Surrogate-model predictions for real and hypothetical materials:

ML-r²SCAN+rVV10 run on orthorhombic In2CuPd (space group No. 63) finished: formation energy per atom = -0.3 eV atom⁻¹